Estimates, from a fitted model

compound | ML-estimated thermal conductivity [W/m·K]
TcO4 = 3.29
Rb4CdAs2 = 0.95
K0.2Rb0.8SbF6 = 1.62
Ba3Cl4O (space group P2_13, no. 198) = 1.18
ZnSnP0.8As1.2 = 3.00
KSmZr2O6 = 2.76
RbAgSe (space group Pnma) = 0.74
CuRbS = 1.47